Estimated by a model fitted to DFT

Q: What does surrogate r²SCAN+rVV10 give for I4_1/a SrZnF4(001) covered by Fm-3m Fe3Si(110) (remark: this method failed a lab check: work of separation)?
A: The ideal work of separation is 1.2 J m⁻².

Q: What does surrogate r²SCAN+rVV10 give for Pmmn Cu3Al(100) on Fd-3m NdMg2(111)?
A: The ideal work of separation is 2.4 J m⁻².

Q: What does surrogate r²SCAN+rVV10 give for P63/mcm Nb5N6(10-10) on I4/mcm Nb5Si3(100)?
A: The ideal work of separation is 4.4 J m⁻².

Task: estimate the surrogate r²SCAN+rVV10 result for P4/nmm ZrSiSe(001) covered by Pnma Cr3C(001).
Answer: ideal work of separation 2.2 J m⁻²

Task: estimate the surrogate r²SCAN+rVV10 result for I4/mmm TiAl3(001) on Pm-3m TmIn3(110).
Answer: ideal work of separation 2.2 J m⁻²

Q: What does surrogate r²SCAN+rVV10 give for C2/m TaSb2(10-1) on Pm-3m NbIr3(111)?
A: The ideal work of separation is 2.5 J m⁻².

Q: What does surrogate r²SCAN+rVV10 give for Fm-3m NbN(100) covered by Pm-3m ScAl3(110)?
A: The ideal work of separation is 1.9 J m⁻².

Q: What does surrogate r²SCAN+rVV10 give for I4/mmm Mn2Au(001) on P63/mmc TaS2(0001)?
A: The ideal work of separation is 2 J m⁻².

Task: estimate the surrogate r²SCAN+rVV10 result for the Cr(110)–GeO2(100) (rutile type) interface (remark: this method failed a lab check: a work of adhesion's change between two substrates).
Answer: ideal work of separation 3.6 J m⁻²

Task: estimate the surrogate r²SCAN+rVV10 result for P6/mmm LaCu2(10-10) covered by Fm-3m VH2(110).
Answer: ideal work of separation 2.6 J m⁻²

Task: estimate the surrogate r²SCAN+rVV10 result for Pnma MoGe2(001) covered by Fm-3m NbN(100).
Answer: ideal work of separation 2.4 J m⁻²

Task: estimate the surrogate r²SCAN+rVV10 result for R-3m RbLuO2(10-14) covered by I4_1/amd Sn(110) (remark: this method failed a lab check: work of separation).
Answer: ideal work of separation 0.5 J m⁻²